Approximate values from a learned model for real and hypothetical materials (not simulated directly):

ML-r2SCAN run on magnesium antimonate (MgSb₂O₆) (P3̄1m), (101̄0) face finished: mean in-plane tensile surface stress = -0.34 N/m
ML-r2SCAN run on Pt₅Ca₆ (Immm), (010) face finished: mean in-plane tensile surface stress = 0.98 N/m
ML-r2SCAN run on LaRu2Pd2 (P63mc), (11-20) surface finished: mean in-plane tensile surface stress = 1.54 N/m
ML-r2SCAN run on SrPd2Si2 (I4/mmm), (103) surface finished: mean in-plane tensile surface stress = 0.21 N/m
ML-r2SCAN run on Ca3IrGa3Ge2 (P-62m), (0001) surface finished: mean in-plane tensile surface stress = 0.66 N/m
ML-r2SCAN run on sodium aluminium hydride (NaAlH₄) (Cmcm), (041) face finished: mean in-plane tensile surface stress = 0.22 N/m
ML-r2SCAN run on PtIr₂ (P3̄m1), (101̄2) face finished: mean in-plane tensile surface stress = 4.35 N/m
ML-r2SCAN run on AlZn₂Rh₄Sr (P4/mmm), (001) face finished: mean in-plane tensile surface stress = 1.32 N/m
ML-r2SCAN run on Ca8Ir2Pd (Cm), (11-1) surface finished: mean in-plane tensile surface stress = 0.57 N/m
ML-r2SCAN+U run on FrFeSe₂O₈ (R3̄), (112̄0) face finished: mean in-plane tensile surface stress = 0.25 N/m
ML-r2SCAN run on ZnFe₃V₂ (P4/mmm), (100) face finished: mean in-plane tensile surface stress = 1.52 N/m
ML-r2SCAN run on ScIn3C2 (P6/mmm), (11-21) surface finished: mean in-plane tensile surface stress = 1.38 N/m